formula & symmetry & case & functional & result \\
\hline
TaFe$_{8}$Co$_{7}$Pt$_{16}$ & No. 123 & - & ML-r²SCAN & d ln M/d ln V 0.43 \\
Ag$_{2}$Li$_{2}$SiS$_{6}$ & No. 9 & - & ML-r²SCAN & electron polaron binding energy 48 meV \\
Al2In4Sn3Bi18Se3 & P4/mbm & - & ML-r2SCAN+rVV10 & −ε$_{1}$/ε$_{2}$ at 633 nm 0.43 \\
CuAl$_{2}$S$_{3}$I & No. 8 & - & ML-r2SCAN+rVV10 & valence-band separation E$_{v1}$ − E$_{v2}$ 0.404 eV \\
KSrVSe$_{4}$ & No. 11 & - & ML-HSE06 & predicted band gap including spin-orbit coupling 1.78 eV \\
V$_{4}$ZnInC$_{2}$ & No. 187 & - & ML-r²SCAN & avg. Im ε$_{inter}$ for λ from 800 to 2500 nm 36.6 \\
Li$_{3}$SrOsN$_{3}$ & No. 148 & - & ML-r2SCAN shifted to the HSE06 gap & optical absorption edge at 1 μm⁻¹ (direct transitions only) 1.30 eV \\
Zn$_{2}$Al$_{2}$O$_{5}$ & No. 12 & - & ML-HSE06 & refractive index anisotropy (Δn) 0.036 \\
Hf$_{2}$TiN & No. 71 & - & ML-r²SCAN & first-moment Debye temperature 481 K \\
CdAsP & No. 24 & - & ML-r²SCAN & transverse speed of sound 2.17 km s⁻¹ \\
CuMnF$_{6}$ & No. 63 & - & ML-r2SCAN shifted to the HSE06 gap & predicted absorption onset energy minus bandgap 0.203 eV \\
FeCo2W12 & R-3m & - & ML-r²SCAN & SOC-corrected cohesive energy 6.96 eV atom⁻¹ \\
LaMgGa$_{2}$ & No. 62 & - & ML-r²SCAN & avg. Im ε$_{inter}$ for λ from 800 to 2500 nm 26.9 \\
Y$_{4}$NiBi & No. 11 & - & ML-r²SCAN & Re(ε) at 633 nm 1.8 \\
AlRhZrO$_{5}$ & No. 29 & for T = 300 K & ML-r²SCAN & lattice thermal diffusivity 3.02 mm²/s \\
MgCu2TeO6 & P212121 & - & ML-r2SCAN shifted to the HSE06 gap & real part of the complex refractive index at 589 nm 2.05 \\